Learned estimates of DFT results for possibly hypothetical materials:

tetragonal YPd4P2(110) (space group P4_2/mnm, no. 136) by ML-r²SCAN → vacuum work function 4.35 eV
Ca4Sc3Al (space group Pmm2) by ML-r²SCAN → plasma frequency 1.84 eV
Nb2CS2/1L PdS2 contact by ML-r2SCAN+rVV10 → unrelaxed work of adhesion 0.30 J m-2
amorphous Ta45Cu34W21 oxide by ML-r2SCAN with HSE06's shift (remark: a learned potential made the glass; this method failed a lab check) → estimated optical band gap (Tauc) 4.08 eV
monolayer GeS on TiN(100) by ML-r2SCAN+rVV10 with HSE06 band edges (remark: this method failed a lab check) → n-type SBH 0.29 eV
triclinic Pb2NiCrO6 (space group P-1, no. 2) by ML-HSE06 → ε_∞ 6.52
RbUOBr4 (space group C2/m), at 300 K by ML-r2SCAN+rVV10 → κ_L (isotopically pure) 0.70 W/mK
crystalline LaN/HfO2 by ML-r²SCAN (remark: a learned potential made the glass) → unrelaxed W_sep 2.26 J m-2